Surrogate-model predictions

Compound	Space group	Case	Method	Remark	Result
monoclinic HfO2	P21/c	Cd on Hf's site next to Li on Hf's site	ML-predicted HSE06 hybrid DFT	shallow levels aren't counted	transition level ε(+1/0) measured from the VBM 0.61 eV
beta-Ga$_2$O$_3$	C2/m	($\mathrm{Cr_{i}}$–$\mathrm{Mo_{Ga}}$) defect complex	ML-HSE06 hybrid DFT	shallow levels aren't counted	transition level ε(+4/+3) measured from the VBM 1.42 eV
monoclinic hafnium zirconium oxide HfZrO$_4$	Pc	($\mathrm{W_{Hf}}$–$\mathrm{Sc_{Hf}}$) defect complex, chemically ordered alloy	ML-predicted HSE06 hybrid DFT	shallow levels aren't counted	transition level ε(−1/−2) measured from the VBM 4.85 eV
wurtzite AlN	P6$_3$mc	($\mathrm{V_{N}}$–$\mathrm{V_{N}}$) defect complex	ML-predicted HSE06 hybrid DFT	shallow levels aren't counted	transition level ε(+2/+1) measured from the VBM 3.36 eV
ZrSiO4	I41/amd	Nb on Zr's site next to a vacancy of O	surrogate HSE06 hybrid DFT	shallow levels aren't counted	transition level ε(+3/+1) measured from the VBM 2.96 eV
2H-WS$_2$	P6$_3$/mmc	($\mathrm{Na_{W}}$–$\mathrm{Ag_{W}}$) defect complex	estimated HSE06 hybrid DFT	shallow levels aren't counted	transition level ε(0/−1) measured from the VBM 0.13 eV
diamond cubic Si	-	($\mathrm{V_{Si}}$–$\mathrm{Al_{Si}}$) defect complex	ML-estimated HSE06 hybrid DFT	shallow levels aren't counted	transition level ε(+1/0) measured from the VBM 0.21 eV
sapphire (Al$_2$O$_3$)	-	($\mathrm{Fe_{i}}$–$\mathrm{Mg_{Al}}$) defect complex	ML-estimated HSE06 hybrid DFT	shallow levels aren't counted	transition level ε(+1/0) measured from the VBM 3.6 eV
C-type Y$_2$O$_3$	-	($\mathrm{Fe_{i}}$–$\mathrm{Zr_{Y}}$) defect complex	estimated HSE06 hybrid DFT	shallow levels aren't counted	transition level ε(+4/+3) measured from the VBM 0.95 eV
ceria (CeO$_2$)	-	($\mathrm{V_{Ce}}$–$\mathrm{Si_{Ce}}$) defect complex	ML-HSE06 hybrid DFT	shallow levels aren't counted	transition level ε(0/−1) measured from the VBM 1.3 eV
2H-MoS$_2$	P6$_3$/mmc	($\mathrm{Se_{S}}$–$\mathrm{F_{S}}$) defect complex	surrogate HSE06 hybrid DFT	shallow levels aren't counted	transition level ε(+1/0) measured from the VBM 0.54 eV
wurtzite GaN	-	($\mathrm{Ta_{Ga}}$–$\mathrm{C_{Ga}}$) defect complex	surrogate HSE06 hybrid DFT	shallow levels aren't counted	transition level ε(+2/+1) measured from the VBM 2.33 eV
α-quartz GeO$_2$	-	($\mathrm{P_{Ge}}$–$\mathrm{Mn_{Ge}}$) defect complex	ML-HSE06 hybrid DFT	shallow levels aren't counted	transition level ε(+1/0) measured from the VBM 3.08 eV
diamond (C)	-	($\mathrm{In_{C}}$–$\mathrm{Au_{C}}$) defect complex	surrogate HSE06 hybrid DFT	shallow levels aren't counted	transition level ε(+2/+1) measured from the VBM 0.23 eV
beta-Si$_3$N$_4$	-	($\mathrm{Li_{i}}$–$\mathrm{B_{Si}}$) defect complex	estimated HSE06 hybrid DFT	shallow levels aren't counted	transition level ε(0/−2) measured from the VBM 5.36 eV
low quartz (SiO$_2$)	-	($\mathrm{Si_{i}}$–$\mathrm{Na_{Si}}$) defect complex	ML-predicted HSE06 hybrid DFT	shallow levels aren't counted	transition level ε(+2/+1) measured from the VBM 0.62 eV